A fitted model's guesses for known or invented materials (not simulated directly):

ML-r²SCAN run on Mo3Ge2Si4 (P6122), (10-12) surface finished: surface energy = 1.94 J/m²
ML-HSE06 + SOC run on Zn₀.₀₆₂₅Cd₀.₉₃₇₅Se/Hg₀.₁₈₇₅Zn₀.₁₂₅Cd₀.₂₅Mg₀.₄₃₇₅S₀.₇₅Se₀.₂₅ heterojunction on Zn₀.₃₇₅Cd₀.₆₂₅Se(001) (remark: this method failed a lab check) finished: hole barrier from the first layer into the second = 0.52 eV
ML-r²SCAN run on Mn4PtIr2Ga (Pmm2), (010) surface finished: surface energy = 1.90 J/m²
ML-r²SCAN and r²SCAN+rVV10 run on tetragonal NaGaS₂ (I4/mcm) finished: static permittivity = 12.4